According to ML-r²SCAN+rVV10, the (50-1) facet of Mg2Tl6Sn2AsP9 (C2) has an ionization potential of 5.03 eV.

At the ML-r2SCAN level, V4InSiC2 (P-6m2) shows an E_form of -0.51 eV/atom.

At the ML-r²SCAN+rVV10 level, a-Ge0.34As0.28P0.04Te0.34 (remark: a learned potential made the glass) shows a formation energy of 0.09 eV/atom.

According to ML-r²SCAN with HSE06 band edges, Pd2Ge deposited on β-Ga2O3(001) (remark: this method failed a lab check) has a ΦBn of 1.16 eV.